Estimates, from a fitted model

The accepted ML-estimated high-frequency permittivity of Mg0.43Zn0.57O is 3.19.

By comparison, the ML-estimated high-frequency dielectric constant of Ti0.99V0.03Se2 is 12.2.

The ML-estimated electronic permittivity of La0.41In0.03Ga0.14Al0.42S is usually quoted as 6.7.